| Formula | Method | Remark | Work of separation (WoS) [J/m^2] |
|---|---|---|---|
| α-BaCu₂Se₂(001) on top of orthorhombic MoO₃(100) | ML-r2SCAN+rVV10 | this method failed a lab check | 0.81 |